Surrogate-model predictions

Task: estimate the ML-estimated DFT-HSE06 result for a pair made of a cobalt interstitial and substitutional tellurium (Coᵢ–Te_Si) in diamond cubic Si.
Answer: binding energy E_b for (Te_Si–Coᵢ)³⁺ from Te_Si²⁺ + Coᵢ⁺ (> 0 is attractive) -0.83 eV

Task: estimate the surrogate DFT-HSE06 result for a pair made of a zirconium vacancy and scandium on the hafnium site (VZr–ScHf) in HfO₄Zr in Pc (alloy in an ordered configuration).
Answer: binding energy E_b for (Sc_Hf–V_Zr)²⁻ from Sc_Hf⁻ + V_Zr⁻ (> 0 is attractive) 0.06 eV

Task: estimate the estimated DFT-HSE06 result for a pair made of iron on the zinc site and silver on the zinc site (FeZn–AgZn) in zincblende SZn in F-43m.
Answer: binding energy E_b for (Ag_Zn–Fe_Zn)⁰ from Ag_Zn⁰ + Fe_Zn⁰ (> 0 is attractive) 0.47 eV

Task: estimate the ML-DFT-HSE06 result for a pair made of zinc on the zirconium site and fluorine on the oxygen site (ZnZr–FO) in monoclinic O₂Zr in P2₁/c.
Answer: binding energy E_b for (F_O–Zn_Zr)⁺ from F_O⁺ + Zn_Zr⁰ (> 0 is attractive) 0.45 eV

Q: What does surrogate DFT-HSE06 give for a pair made of sulfur on the carbon site and bismuth on the carbon site (SC–BiC) in 4H-CSi in P6₃mc?
A: The binding energy E_b for neutral pair from neutral constituents (> 0 is attractive) is 0.84 eV.

Q: What does estimated DFT-HSE06 give for a pair made of a fluorine interstitial and tungsten on the lanthanum site (Fᵢ–W_La) in hexagonal La₂O₃?
A: The binding energy E_b for (W_La–Fᵢ)⁴⁻ from W_La³⁻ + Fᵢ⁻ (> 0 is attractive) is 0.03 eV.

Task: estimate the ML-DFT-HSE06 result for a pair made of a chlorine interstitial and magnesium on the zinc site (Clᵢ–Mg_Zn) in wurtzite OZn.
Answer: binding energy E_b for (Mg_Zn–Clᵢ)⁺ from Mg_Zn⁰ + Clᵢ⁺ (> 0 is attractive) 0.13 eV

Q: What does ML-DFT-HSE06 give for a pair made of a fluorine interstitial and yttrium on the silicon site (Fᵢ–Y_Si) in low quartz (O₂Si)?
A: The binding energy E_b for (Y_Si–Fᵢ)⁻ from Y_Si⁻ + Fᵢ⁰ (> 0 is attractive) is 1.34 eV.

Task: estimate the ML-DFT-HSE06 result for a pair made of a hydrogen interstitial and molybdenum on the silicon site (Hᵢ–Mo_Si) in sinoite (N₂OSi₂).
Answer: binding energy E_b for E_F = E_v + E_g/2 (> 0 is attractive) 0.63 eV

Q: What does ML-estimated DFT-HSE06 give for a pair made of tungsten on the gallium site and antisite gallium on the arsenic sublattice (WGa–GaAs) in cubic AsGa?
A: The binding energy E_b for (Ga_As–W_Ga)⁺ from Ga_As⁻ + W_Ga²⁺ (> 0 is attractive) is 2.17 eV.

Task: estimate the surrogate DFT-HSE06 result for a pair made of a beryllium interstitial and silicon on the oxygen site (Beᵢ–Si_O) in baddeleyite-type HfO₂.
Answer: binding energy E_b for (Si_O–Beᵢ)²⁺ from Si_O⁰ + Beᵢ²⁺ (> 0 is attractive) 1.02 eV

Task: estimate the surrogate DFT-HSE06 result for a pair made of tellurium on the nitrogen site and fluorine on the nitrogen site (TeN–FN) in wurtzite GaN in P6₃mc.
Answer: binding energy E_b for neutral pair from neutral constituents (> 0 is attractive) 1 eV

Q: What does estimated DFT-HSE06 give for a pair made of gallium on the phosphorus site and aluminum on the indium site (GaP–AlIn) in ZB InP?
A: The binding energy E_b for (Al_In–Ga_P)⁻ from Al_In⁰ + Ga_P⁻ (> 0 is attractive) is 0.11 eV.

Q: What does ML-DFT-HSE06 give for Ag on Ge's site next to Zr on Ge's site in alpha-quartz GeO2 in P3121?
A: The binding energy E_b for E_F = E_v + E_g/2 (> 0 is attractive) is 0.67 eV.

Task: estimate the ML-predicted DFT-HSE06 result for a pair made of antisite oxygen on the gallium sublattice and potassium on the gallium site (OGa–KGa) in monoclinic Ga₂O₃.
Answer: binding energy E_b for (K_Ga–O_Ga)⁻ from K_Ga²⁻ + O_Ga⁺ (> 0 is attractive) 2.32 eV

Task: estimate the ML-predicted DFT-HSE06 result for a pair made of a fluorine interstitial and phosphorus on the oxygen site (Fᵢ–P_O) in corundum (Al₂O₃).
Answer: binding energy E_b for (P_O–Fᵢ)⁰ from P_O⁺ + Fᵢ⁻ (> 0 is attractive) 1.95 eV